Estimated by a model fitted to DFT

HoRh(110) (Pm$\bar{3}$m)/CdO(100) (Fm$\bar{3}$m) stack; ML-r2SCAN+rVV10 (remark: this method failed a lab check: work of separation); work of separation: 2.33 J/m²
Pt$_{2}$Ge(10$\bar{1}$0) (P$\bar{6}$2m)/Cu$_{15}$Si$_{4}$(100) (I$\bar{4}$3d) stack; ML-r2SCAN+rVV10; work of separation: 3.16 J/m²
Fm-3m LiF(100) on P-3m1 CaMg2As2(10-11); ML-r2SCAN+rVV10; work of separation: 0.44 J/m²
P3121 AlPO4(10-10) on P21/c TaON(100); ML-r2SCAN+rVV10; work of separation: 1.43 J/m²
CuInS$_{2}$(110) (I$\bar{4}$2d)/HfSe$_{3}$(001) (P2$_{1}$/m) stack; ML-r2SCAN+rVV10; work of separation: 0.42 J/m²
LaCd(110) (Pm$\bar{3}$m)/PtGe$_{2}$(101) (Pnnm) stack; ML-r2SCAN+rVV10; work of separation: 2.44 J/m²
Re(0001) on PdCoO2(01−12) (delafossite structure); ML-r2SCAN+rVV10 (remark: this method has passed no lab check, and failed one on pairs that react); work of separation: 2.81 J/m²
NaCl(100) (Fm$\bar{3}$m)/NdAlO$_{3}$(01$\bar{1}$2) (R$\bar{3}$c) stack; ML-r2SCAN+rVV10; work of separation: 0.68 J/m²
Pm-3m AuZn(110) on P63/mmc Cr2AlC(10-10); ML-r2SCAN+rVV10; work of separation: 1.88 J/m²
AgInSe$_{2}$(101) (I$\bar{4}$2d)/RbErO$_{2}$(0001) (R$\bar{3}$m) stack; ML-r2SCAN+rVV10; work of separation: 0.35 J/m²
SrTl(111) (Pm$\bar{3}$m)/CaSc$_{2}$O$_{4}$(001) (Pnma) stack; ML-r2SCAN+rVV10 (remark: this method failed a lab check: work of separation); work of separation: 0.93 J/m²
Pm-3m BaNbO3(110) on R-3m NaInSe2(11-20); ML-r2SCAN+rVV10 (remark: this method failed a lab check: work of separation); work of separation: 1.56 J/m²